Rough figures, taken from calculations and perturbed at random.

Going by approximate HSE06 hybrid DFT, the migration barrier (in all three dimensions) for F migration by the vacancy mechanism in SrTiO3 (I4/mcm, tetragonal, on O's site, paired with a vacancy of O, charge +3) (remark: The guest and the vacancy have formal charges of one sign, so they may repel, and be kept together only by the definition) should be 0.40 eV.
If you need the transition level above valence band (+4/+2) for the O_P-V_In complex in indium(III) phosphide (InP) (remark: O_P–v_In(+4) can rearrange into a lower defect; the host may rearrange around O_P–v_In(+4); O_P–v_In(+2) can rearrange into a lower defect; O_P–v_In can rearrange into a lower defect; the host may rearrange around O_P–v_In(+2); at or just beyond a band edge in HSE06), approximate HSE06 hybrid DFT gives -0.4 eV.
This section concerns Cl in Ta at 900 K, whose segregation energy at the deepest site in approximate r2SCAN meta-GGA is about -2.78 eV.
The approximate HSE06 + SOC number for the segregation energy from the bulk of the In_Si defect coordinated to 2 Ge and 2 Si at site 2 in plane 3 of Si0.5Ge0.5/a-Ti0.50(Si,Ge)0.50 junction sample 9 is about -0.78 eV.
The shift of the electron barrier for the Se-doped a-Ti0.50(Si,Ge)0.50/Si0.5Ge0.5 contact (wide sample 2, dopant on Si site 6 in plane 1, with 3 Ti and 3 Si nearest neighbours), according to approximate r2SCAN (VASP, relaxed), is about 0.04 eV.
Density functional theory with approximate r2SCAN+rVV10 puts the work of separation for a film of P(010) on MgTa2O6(101) at 0.01 J/m².
In approximate r2SCAN+rVV10, the work of separation associated with a film of WB(001) on CaMg2As2(0001) (remark: this method failed a lab check: work of separation) is 1.2 J/m².
The entry for a bilayer with phosphorene on top of PdSe2 (remark: this method failed a lab check: barrier for holes) records the approximate r2SCAN+rVV10 with HSE06 band edges hole barrier from the lower sheet into the upper as -0.88 eV.
Our approximate r2SCAN meta-GGA estimate of the energy relative to the main interface site (in place of Si, in the third atomic layer of Si) for As in place of Ge or Si at the interface of Si0.75Ge0.25 on Si(001) (1.69×10¹⁴ per cm²) (remark: the alloy is an ordered stand-in) is about -0.01 eV.
